Surrogate-model predictions

| compound | case | functional | charge-conserving binding energy for I_O(-1) + S_O(0) → I_O–S_O(-1) [eV] |
|---|---|---|---|
| monoclinic HfO2 | I at a site normally held by O immediately neighbouring S at a site normally held by O | estimated HSE06 | 0.85 |